ML-r2SCAN+rVV10 predicts that Fm-3m Li2S (111)/C2/m As2Te3 (100) (remark: this method failed a lab check) has a work of separation W_sep of 0.24 J/m2. ML-r2SCAN+rVV10 predicts that Fm-3m CaO (100)/R-3c Ga2O3 (0001) (remark: this method failed a lab check) has a work of separation W_sep of 1.46 J/m2. ML-r2SCAN+rVV10 gives I4/mmm WSi2 (101)/Pnma YScO3 (001) (remark: this method failed a lab check) a work of separation W_sep of 1.88 J/m2. ML-r2SCAN+rVV10 gives Pm-3m VTc (110)/P63/mmc Ti (10-11) (remark: this method failed a lab check) a work of separation W_sep of 5.19 J/m2. ML-r2SCAN+rVV10 predicts that R-3m RbTbS2 (10-14)/Fd-3m CoAl2O4 (111) (remark: this method failed a lab check) has a work of separation W_sep of 1.16 J/m2. ML-r2SCAN+rVV10 predicts that R3m MoS2 (0001)/R-3 BaSnF6 (11-20) (remark: this method failed a lab check) has a work of separation W_sep of 0.23 J/m2. ML-r2SCAN+rVV10 gives I4/mmm La2BiO2 (103)/Pnma SnS (100) (remark: this method failed a lab check) a work of separation W_sep of 0.67 J/m2. ML-r2SCAN+rVV10 predicts that P21/m MoTe2(001) on P312 SrGeTeO6(11-20) (remark: this method failed a lab check) has a work of separation W_sep of 0.35 J/m2. ML-r2SCAN+rVV10 predicts that Fm-3m Cu (100)/P3221 SiO2 (01-11), lattice match 3 (remark: this method failed a lab check) has a work of separation W_sep of 1.29 J/m2. ML-r2SCAN+rVV10 gives R-3m Ba3As2O8(01-12) on I-42d CuInTe2(001) (remark: this method failed a lab check) a work of separation W_sep of 0.54 J/m2. ML-r2SCAN+rVV10 gives P21/c Pt5Se4(001) on P63/mmc TiSe(10-10) (remark: this method failed a lab check) a work of separation W_sep of 1.27 J/m2. ML-r2SCAN+rVV10 gives Fm-3m Rb2S (111)/P212121 GeF2 (100) (remark: this method failed a lab check) a work of separation W_sep of 0.48 J/m2. ML-r2SCAN+rVV10 predicts that Fm-3m RbF (100)/I41/amd YSi2 (001) (remark: this method failed a lab check) has a work of separation W_sep of 0.41 J/m2. ML-r2SCAN+rVV10 predicts that Cmce Ba5Sb4 (001)/Fm-3m ZrO2 (110) (remark: this method failed a lab check) has a work of separation W_sep of 0.91 J/m2. ML-r2SCAN+rVV10 gives Pm-3n Mo3Ge (100)/P63/mmc Cr2AlC (0001) (remark: this method failed a lab check) a work of separation W_sep of 4.81 J/m2. ML-r2SCAN+rVV10 gives R3m NiS (10-11)/Pnma LaInO3 (110) (remark: this method failed a lab check) a work of separation W_sep of 1.08 J/m2. ML-r2SCAN+rVV10 gives Fm-3m NbN (100)/P-3m1 CaMg2Sb2 (10-11) (remark: this method failed a lab check) a work of separation W_sep of 0.89 J/m2. ML-r2SCAN+rVV10 predicts that Im-3m Ta (110)/F-43m SiC (110) (remark: this method failed a lab check) has a work of separation W_sep of 4.52 J/m2. ML-r2SCAN+rVV10 gives P213 FeSi (100)/P-3m1 CaMg2Sb2 (0001) (remark: this method failed a lab check) a work of separation W_sep of 1.77 J/m2. ML-r2SCAN+rVV10 gives F-43m CdTe (100)/I-42d CuGaSe2 (110), lattice match 2 (remark: this method failed a lab check) a work of separation W_sep of 0.34 J/m2. ML-r2SCAN+rVV10 gives I4/mmm Bi2O2Se (112)/Fm-3m Cu (111), lattice match 3 (remark: this method failed a lab check) a work of separation W_sep of 1.28 J/m2. ML-r2SCAN+rVV10 gives R-3m HgIn (01-12)/C2/c Nb2O5 (100), lattice match 2 (remark: this method failed a lab check) a work of separation W_sep of 0.54 J/m2. ML-r2SCAN+rVV10 predicts that Pm-3m CoAl(100) on P-4m2 InGaP2(001) [zincblende (100)] (remark: this method failed a lab check) has a work of separation W_sep of 3.78 J/m2. ML-r2SCAN+rVV10 gives Fm-3m Ag (111)/Fm-3m K2S (111) (remark: this method failed a lab check) a work of separation W_sep of 0.38 J/m2.